Estimated by a model fitted to DFT

formula, space group, case, method, result
α-quartz SiO2, -, 1NN complex of F occupying one O site with Ca at a site normally held by Si, ML-estimated HSE06, binding energy (positive if they attract) (between neutral defects) 6.41 eV
Ge-I, -, In occupying one Ge site paired with an interstitial Cu atom at nearest-neighbour distance, estimated HSE06, defect-pair binding energy for In_Ge(-1) + Cu_i(+1) → In_Ge–Cu_i(0) 0.37 eV
anatase TiO2, I41/amd, Sr replacing a Ti atom beside S at an O site, ML-estimated HSE06, equilibrium binding energy at the conduction band's bottom 0.02 eV
zircon-type HfSiO4, -, Zn_Si-K_i complex, ML-HSE06, pair binding energy at total charge +1 0.7 eV
4H-SiC, -, C-site B next to C-site vanadium, estimated DFT-HSE06, E_b for B_{C} (q = 0) + vanadium_{C} (q = +2) -> (B_{C}–vanadium_{C}) (q = +2) (positive means attraction) 0.88 eV
wurtzite GaN, -, nearest-neighbor pair of a F interstitial and Y at a Ga site, estimated HSE06, energy released by the reaction Y_Ga(0) + F_i(0) → Y_Ga–F_i(0) 0.71 eV
wurtzite ZnO, -, nearest-neighbor pair of a Sn_Zn substitution and beryllium in place of one zinc atom, ML-predicted HSE06, binding energy (positive if they attract) (Fermi level at the valence band's top) 0.05 eV
α-Al2O3, -, cobalt interstitial beside substitutional iron on the aluminum sublattice, ML-predicted HSE06, binding energy evaluated at the valence band's top -1.62 eV